Estimated by a model fitted to DFT

| formula | theory | remark | result |
|---|---|---|---|
| rosiaite-type PbSb2O6(10-11) on rhombohedral Cs2O(0001) | ML-predicted r2SCAN+rVV10 | - | work of interfacial separation 0.6 J/m^2 |
| cubic Ge(111) on monoclinic In2Ge2O7(110) | ML-predicted r2SCAN+rVV10 | - | work of interfacial separation 1.4 J/m^2 |
| fluorite-type PrH2(110) on trigonal PtSe2(0001) | ML-predicted r2SCAN+rVV10 | - | work of interfacial separation 1.2 J/m^2 |
| tetragonal AlInAs2(100) [zincblende (110)] on orthorhombic Ba2ZnAs2(110) | ML-predicted r2SCAN+rVV10 | - | work of interfacial separation 0.8 J/m^2 |
| monoclinic Ni5Ge3(100) on orthorhombic CaSO4(100) | ML-predicted r2SCAN+rVV10 | this method failed a lab check: work of separation | work of interfacial separation 0.6 J/m^2 |
| L12 HfIr3(111) on hexagonal BeO(0001)B | ML-predicted r2SCAN+rVV10 | this method failed a lab check: work of separation | work of interfacial separation 2.1 J/m^2 |
| trigonal IrGe4(0001) on SiC(111)B [F-43m] | ML-predicted r2SCAN+rVV10 | this method failed a lab check: work of separation | work of interfacial separation 3.1 J/m^2 |
| cubic TiC(100) on tetragonal KN3(001) | ML-predicted r2SCAN+rVV10 | this method failed a lab check: work of separation | work of interfacial separation 1 J/m^2 |
| P63/mmc Mg(0001) on R-3m Ca2PI(0001) | ML-predicted r2SCAN+rVV10 | this method failed a lab check: work of separation | work of interfacial separation 0.2 J/m^2 |
| rhombohedral Sb(0001) on tetragonal Sn(100) | ML-predicted r2SCAN+rVV10 | - | work of interfacial separation 0.5 J/m^2 |
| orthorhombic Ta5B6(010) on cubic InSb(100) | ML-predicted r2SCAN+rVV10 | this method failed a lab check: work of separation | work of interfacial separation 2.3 J/m^2 |
| R-3m PdCoO2(0001) on Pm-3m CuAu3(100) | ML-predicted r2SCAN+rVV10 | - | work of interfacial separation 3.9 J/m^2 |
| fluorite-type PrH2(111) on tetragonal NbTe4(100) | ML-predicted r2SCAN+rVV10 | - | work of interfacial separation 1.3 J/m^2 |
| Pnma ZrPtGe(001) on Fd-3m Si(100) | ML-predicted r2SCAN+rVV10 | this method failed a lab check: work of separation | work of interfacial separation 3 J/m^2 |
| NaTl-type LiGa(111) on orthorhombic Ge2ON2(110) | ML-predicted r2SCAN+rVV10 | this method failed a lab check: work of separation | work of interfacial separation 2.3 J/m^2 |
| body-centered tetragonal In(101) on hexagonal Na3Sb(0001) | ML-predicted r2SCAN+rVV10 | this method failed a lab check: work of separation | work of interfacial separation 0.7 J/m^2 |
| tetragonal CdGeAs2(100) on tetragonal AlInP2(100) [zincblende (110)] | ML-predicted r2SCAN+rVV10 | - | work of interfacial separation 0.9 J/m^2 |
| Ba(110)/Y2Si2O7(110) (thortveitite structure) interface | ML-predicted r2SCAN+rVV10 | this method failed a lab check: a work of adhesion's change between two substrates | work of separation (WoS) 0.8 J/m^2 |
| orthorhombic Nb2B3(010) on orthorhombic GaO2H(100) | ML-predicted r2SCAN+rVV10 | this method failed a lab check: work of separation | work of interfacial separation 1.8 J/m^2 |
| monoclinic Ca3V2O8(100) on rhombohedral CdCN2(01-12) | ML-predicted r2SCAN+rVV10 | - | work of interfacial separation 1.1 J/m^2 |
| Fd-3m MgCu2(100) on P4132 Ta3Al2C(100) | ML-predicted r2SCAN+rVV10 | - | work of interfacial separation 3.6 J/m^2 |
| tetragonal Nb5Se4(110) on trigonal Ta2C(0001) | ML-predicted r2SCAN+rVV10 | - | work of interfacial separation 2.6 J/m^2 |
| Fm-3m HgPo(110) on P63/mmc Ta2AlC(0001) | ML-predicted r2SCAN+rVV10 | - | work of interfacial separation 2.9 J/m^2 |
| hexagonal TaS2(0001) on hexagonal InGaO3(10-10) | ML-predicted r2SCAN+rVV10 | this method failed a lab check: work of separation | work of interfacial separation 0.4 J/m^2 |